{"formula": "Pd8SnAs2", "sg": "P-1, #2", "xc": "ML-DFT (r2SCAN)", "estimated band gap Eg [eV]": 0.0}